{"compound": "Au6Pd5Mn", "space_group": "No. 65", "system": "(010) surface", "method": "ML-r²SCAN", "work function [eV]": 5.09}